## orthorhombic AgF2 (Pbca)
ML-r2SCAN results
electron effective mass along [001]: 5.0 m_0